Formula, Space group, System, Theory, Remark, Result
Ni3PtSn, #12, -, ML-r2SCAN meta-GGA, -, Drude plasma frequency 4.06 eV
SrGeOS, Pbcm, at 300 K, ML-r2SCAN meta-GGA, -, isotope-pure lattice thermal conductivity (LTC) 4.5 W/m·K
O-terminated diamond(100)/ScRh3 interface, -, -, ML-r2SCAN with HSE06 band edges, this method failed a lab check, electron Schottky barrier 3.61 eV
KI(100) deposited on KErS2(10-14), -, -, ML-r2SCAN+rVV10 with HSE06 band edges, 4f levels left out, valence band discontinuity ΔEv (positive if higher in KI) -0.68 eV
monolayer ZrNCl in contact with IrTe2, -, -, ML-r2SCAN+rVV10, -, unrelaxed work of adhesion 0.22 J/m²
ScSnTi2O7, #5, -, ML-r2SCAN meta-GGA, -, hole effective mass 6.9 m_e
Y4P3S, #166, -, ML-r2SCAN+rVV10, -, heat of formation -2.07 eV/atom
KSbSe2, #15, -, ML-r2SCAN and r2SCAN+rVV10, -, electronic contribution to the dielectric constant 6.42
C5H7Cl3O, #14, T = 300 K, ML-r2SCAN meta-GGA, -, isotope-pure lattice thermal conductivity (LTC) 1.13 W/m·K
Ba2ZrS4(001) deposited on ScTaO4(110), -, -, ML-r2SCAN+rVV10 with HSE06 band edges, -, valence band discontinuity ΔEv (positive if higher in Ba2ZrS4) 2.15 eV
CoMnS3, #161, -, ML-HSE06 hybrid DFT, -, predicted band gap 0.00 eV
ordered Mg0.5Zn1.5Au, #65, -, ML-r2SCAN meta-GGA, -, predicted band gap 0.00 eV
gold, -, Ag in dilute solid solution, ML-r2SCAN meta-GGA, -, solution energy E_sol (elemental solute reference) -0.20 eV
junction between Zn0.8125Mg0.1875O and Ga0.875Al0.125N on a (0001) InN substrate, -, -, ML-HSE06+SOC, this method failed a lab check, valence band discontinuity ΔEv (positive if higher in Mg0.1875Zn0.8125O) -0.17 eV
BaRaCa2P4, #225, -, ML-r2SCAN meta-GGA, -, mean κ_lat at 300 K with no phonon–isotope scattering (r2SCAN phonon BTE) 2.32 W/m·K
CuHfSnO5, #1, -, ML-r2SCAN+rVV10, -, hole effective mass 7.2 m_e